Machine-learning estimates for known or invented materials (not calculations):

## LaMg$_{2}$AlO$_{6}$ (R3)
ML-DFT-r2SCAN results
low-frequency dielectric constant: 16.0

## Zr$_{6}$Si$_{11}$(100) surface (Amm2)
ML-DFT-r2SCAN results
meta-GGA (r2SCAN) adsorption energy for *Cl: -2.09 eV

## ordered Cd$_{0.2}$Zn$_{0.8}$Te$_{0.8}$Se$_{0.2}$ (Imm2), substitutional N on the Te site (NTe)
ML-DFT-HSE06 results
remark: further charges may be stable
ε(-1/0) − E$_{v}$: 0.04 eV

## BaMg$_{2}$In$_{2}$(010) surface (Pnma)
ML-DFT-r2SCAN results
vacuum work function: 3.28 eV

## Sn(SCLa)F (P1)
ML-HSE06+D3 results
ΔE$_{f}$: -1.73 eV atom⁻¹

## Sn2TeBr2 (R-3m), interstitial H
an ML model of the study of a defect (r2SCAN+rVV10, against HSE06's band edges) results
remark: further charges may be stable
ΔH$_{f}$ of the defect at E$_{F}$ = E$_{VBM}$ + E$_{g}$/2 in its most favorable growth limit: 1.33 eV

## monolayer MoS2 on Mg(10-10)
ML-r2SCAN+rVV10 with HSE06 band edges results
remark: this method failed a lab check
φ$_{Bn}$: 0.35 eV

## Co$_{2}$SiO$_{4}$(110) surface (I$\bar{4}$2d)
ML-r2SCAN+U results
ionization potential (IP): 6.63 eV